Estimates, from a fitted model

Columns: ML-estimated thermal conductivity k [W/(m K)]; ML-estimated volume per atom V₀ [Å³]
Cu$_{3}$TaS$_{3.82}$Se$_{0.18}$: 3.2 20
lithium lutetium aluminum fluoride LiLu$_{0.9}$Al$_{0.1}$F$_{4}$: 3.6 11.6
Dy3Si3ClO10: 3.0 13.5
TmNiGa intermetallic: 15 17.4
Sr$_{3}$Tb$_{2}$B$_{4}$O$_{12}$: 2.0 12.6
Zn0.8Mg0.2Se: 4.4 23
AlVCr$_{2}$ intermetallic: 13 13.1
barium zinc oxide Ba$_{0.4}$Zn$_{0.6}$O: 2.6 15.0
calcium antimonide CaSb: 2.1 31
cubic Rb$_{3}$NbS$_{3.86}$Se$_{0.14}$ (#215): 0.9 33
Ca$_{0.8}$Mg$_{0.2}$GeO$_{3}$: 2.8 12.9
cesium tantalum sulfide CsTaS$_{3}$: 0.8 28
Er$_{1.4}$Nd$_{0.6}$Si$_{2}$O$_{7}$: 2.4 12.7
InBBi$_{2}$: 4.0 27
scandium thulium iron telluride Sc$_{5.1}$Tm$_{0.9}$FeTe$_{2}$: 1.7 22
Cu$_{3}$NbS$_{3.7}$Se$_{0.3}$: 3.2 20
SrCuSeO: 2.0 19.2
MnZn2: 25 14.5
yttrium chromium oxide Y$_{2}$CrO$_{6}$: 3.8 12.7
LaGe$_{0.2}$Si$_{1.8}$HO$_{6}$: 2.1 12.0
magnesium tin chloride MgSn$_{2}$Cl$_{6}$: 0.72 26
KCaF$_{3}$ (potassium calcium fluoride): 4.4 16.8
NaCa$_{4}$Ta$_{2}$AlO$_{11}$: 1.7 12.5
Y$_{3}$MnGa$_{5}$Bi$_{4}$Se$_{19}$: 0.69 26